Surrogate-model predictions

crystal & space group & case & functional & remark & result \\
\hline
orthorhombic hafnium oxide (HfO$_{2}$) & Pca2$_{1}$ & defect pair of Y incorporated on the Hf sublattice and Lu incorporated on the Hf sublattice & surrogate HSE06 hybrid DFT & shallow levels aren't counted & transition level ε(+/0) measured from the VBM 0.48 eV \\
gallium arsenide (GaAs) & - & defect pair of B incorporated on the Ga sublattice and Al incorporated on the Ga sublattice & ML-predicted HSE06 hybrid DFT & - & E$_{bind}$ for neutral pair from neutral constituents (positive = bound) -0.02 eV \\